ML estimates for possibly hypothetical materials (not first-principles results).

compound, space group, method, remark, predicted minimum direct band gap [eV]
trigonal CaCrO6W, P312, ML-HSE, -, 2.31
monoclinic C10H10N2O2S, Cc, ML-r2SCAN+rVV10, -, 3.40
monoclinic Ba24O31RuSZr3, Cm, ML-HSE, -, 2.25
triclinic Ag3ErO15U3Y2, P-1, ML-r²SCAN, 4f levels left out, 1.39
orthorhombic GeMoNbTe4, Pbcm, ML-HSE, -, 0.70
monoclinic Ga4HfLu2MgO12, Pm, ML-HSE, -, 5.08
orthorhombic BiK4Mg2Sb, Amm2, ML-HSE, -, 0.83
cubic LuO2Rb, Fd-3m, ML-r²SCAN, -, 3.87
triclinic C13H14Br2, P-1, ML-HSE, -, 4.50
trigonal AgH6Rb2Rh, P-3m1, ML-HSE, -, 3.74
orthorhombic As2InNaSe2Sr3, Amm2, ML-HSE, -, 1.55
orthorhombic S5Sb2Si, P2_12_12, ML-HSE, -, 2.61
Co4Ni3Si5O16, P2/m, ML-r2SCAN+U, -, 2.96
Cs2Th(NbO3)6, P-1, ML-HSE, -, 4.37
tetragonal BaFSe2Y, I-42m, ML-HSE, -, 2.80
triclinic AlAsMg2N4, P1, ML-r²SCAN, -, 3.42